Wherever a method is named below, the value is a machine-learned estimate of what it would give, not a calculation or measurement. Some random noise has been added.

For a system consisting of O on As's site next to S on As's site in zinc-blende AlAs (F-43m), the ML-predicted HSE06 complex binding energy (positive means attraction) for neutral defects is 0.8 eV.
Using ML-predicted r²SCAN, we find that the film-substrate work of separation (including relaxation, with the impurity remaining on the surface where it is more stable) for KTaO3(110) coated with Rh(111), with 8.9 atoms/nm² of N at the boundary (remark: not checked against measurements) is 0.1 J m-2.
For an interface holding 13.9 atoms/nm² of C between Sn(100) and ZrSiO4(100) (remark: not checked against measurements), the ML-predicted r²SCAN film-substrate work of separation (including relaxation, with the impurity remaining on the surface where it is more stable) is about 0.1 J m-2.
Method: ML-predicted HSE06; property: pairing energy for neutral pair from neutral constituents (> 0 is attractive); structure: a bromine-for-germanium substitution adjacent to an antimony-for-silicon substitution in zinc-blende SiGe (ordered arrangement of the alloy atoms); value: 1.7 eV.
For the Eb (neutral defects, energy released on pairing) of Ga on Sn's site next to interstitial S in rutile SnO2 (P42/mnm), ML-predicted HSE06 yields about 2.49 eV.
The value we adopt for the ML-predicted r2SCAN+rVV10 relaxed work of separation of the Li(110)/Ta2C(0001) interface after the addition of 13.8 atoms/nm² of Cl (remark: this method has passed no lab check, and failed one on pairs that react) is 0.4 J m-2.
In ML-predicted r²SCAN, the bulk-to-interface segregation energy associated with an interface between VGe2 (CrSi2 type) and Ge(110) containing a single B atom replacing Ge (remark: an idealized interface) is -0.4 eV.
The ML-predicted r2SCAN+rVV10 prediction for the relaxed work of adhesion of SrVO3(110) coated with Al(001), with an amount of C equivalent to 0.81 ML at the boundary (remark: this method has passed no lab check, and failed one on pairs that react) is about 1.3 J m-2.
What does ML-predicted r2SCAN+rVV10 give for the relaxed separation energy per unit area of TiAl(101) in contact with AlF3(01-12) across an interface containing an amount of Mn equivalent to 0.85 ML (remark: this method failed a lab check: a work of adhesion's change between two substrates)? 0.69 J m-2.
Going by ML-predicted HSE06, the binding energy (separated minus paired, all defects neutral) for a single Ti adatom paired with a single Na adatom at nearest-neighbour distance in 1L MoS2 should be 2.5 eV.
Method: ML-predicted r²SCAN; property: dopant segregation energy; structure: an interface between Mo3Si (A15) and Si(111) containing B at an interstitial site (remark: an idealized interface); value: -3.2 eV.
The binding energy of the complex (neutral defects, isolated defects minus complex) for Se on O's site next to interstitial Al in ceria (CeO2) (Fm-3m), according to ML-predicted HSE06, is -0.10 eV.
Using ML-predicted HSE06, we find that the Eb for neutral defects (energy cost of separating the pair) for a carbon substitutional on zirconium paired with a titanium substitutional on hafnium in ordered Hf₀.₅Zr₀.₅O₂ (#7, alloy in an ordered configuration) is 1.0 eV.
The table lists the ML-predicted HSE06 complex binding energy for neutral defects (positive means attraction) for an interstitial Mo atom neighboring a Ni-for-B substitution in zinc-blende BAs as about 1.97 eV.
The ML-predicted r²SCAN prediction for the dopant segregation energy of a substitutional Be atom at the interface of Ta5Si3 on SiGe(001) (remark: an idealized interface) is -0.9 eV.
The E_b (energy cost of separating the pair) for neutral defects that ML-predicted HSE06 assigns to a Ta atom occupying a B lattice site adjacent to a Si atom occupying an As lattice site in cubic boron arsenide (F-43m, No. 216) is about 2.0 eV.
For the binding energy (positive if they attract) (between neutral defects) for the Sr-Hf pair (Sr_Si–Hf_i) in zincblende Si0.5Ge0.5 (alloy in an ordered configuration), the ML-predicted HSE06 value is 2.82 eV.
The short answer is that the ML-predicted r²SCAN relaxed adhesion energy (work per area to split the interface, minimized over which surface keeps the impurity) for Cr(110) deposited over 8.1 atoms/nm² of O on baddeleyite-type ZrO2(111) (remark: not checked against measurements) is about 1.3 J m-2.
